Surrogate-model predictions

{"formula": "cubic RbCaF3 (100) covered by tetragonal PbF4 (001)", "xc": "ML-r2SCAN+rVV10", "work of separation [J/m²]": 0.43}
{"formula": "W (111) [Pm-3n] covered by cubic Nb3Au (100)", "xc": "ML-r2SCAN+rVV10", "work of separation [J/m²]": 5.57}
{"formula": "Mg (0001) bonded to Ti-ended Ti2SC (0001)", "xc": "ML-r2SCAN+rVV10", "remark": "this method has passed no lab check, and failed one on pairs that react", "work of separation [J/m²]": 2.58}
{"formula": "cubic ScSe (100) covered by cubic La (110)", "xc": "ML-r2SCAN+rVV10", "work of separation [J/m²]": 1.25}